Machine-learning estimates, not calculations

CuAu-type In₀.₅Ga₀.₅As, Zr_In-W_Ga pair, an ordered alloy | surrogate HSE | pairing energy for neutral pair from neutral constituents (> 0 is attractive) -0.2 eV
InGaZnO4 (P2/m), Ga on Zn's site next to Te on O's site, an ordered alloy | ML-predicted HSE | pairing energy for Fermi level in the middle of the gap (> 0 is attractive) 0.16 eV
o-hafnium oxide (Pca2₁), Sc_Hf-P_O pair | estimated HSE | pairing energy for neutral pair from neutral constituents (> 0 is attractive) 2.46 eV
corundum (alumina), Hᵢ-Ta_Al pair | surrogate HSE | pairing energy for neutral pair from neutral constituents (> 0 is attractive) 3.27 eV
quartz (silica) (P3₂21), Li_Si-Al_Si pair | surrogate HSE | pairing energy for (Al_Si-Li_Si) (q = +2) formed from Al_Si (q = +1) + Li_Si (q = +1) (> 0 is attractive) 1.64 eV
aluminum nitride, Zn_Al-W_Al pair | surrogate HSE | pairing energy for neutral pair from neutral constituents (> 0 is attractive) 3.64 eV